| Crystal | Space group | System | Functional | E_m [eV] |
|---|---|---|---|---|
| orthorhombic Zr3FeS | Cmcm | V_{S} migration, path: the easiest | ML-r²SCAN on a learned potential's paths | 2.20 |